Machine-learning estimates, not calculations

Within surrogate HSE06, a complex of F at an O site and substitutional Te on the O sublattice in polar orthorhombic HfO2 [Pca21] (remark: shallow levels aren't counted) is found to have a (+5/+3) level measured from the valence band maximum of 1.04 eV.